According to ML-r²SCAN+rVV10 shifted to the HSE06 gap, Gd8Br8Cl7F (P1) has a refractive index at long wavelengths of 2.49.